{"compound": "LiMo2O5", "space_group": "#36", "method": "ML-r2SCAN+U", "energy offset of the next same-spin conduction band [eV]": 0.0}
{"compound": "BaCuCo2F8", "space_group": "P-1", "method": "ML-r2SCAN+U", "splitting between the top valence band and the next same-spin band [eV]": 0.07}
{"compound": "ScSbTe4", "space_group": "#10", "method": "ML-r2SCAN+rVV10", "ω_p,max [eV]": 3.3}
{"compound": "Mg4Ni3", "space_group": "#166", "method": "ML-r2SCAN meta-GGA", "ε″ (interband, 3 eV)": 12}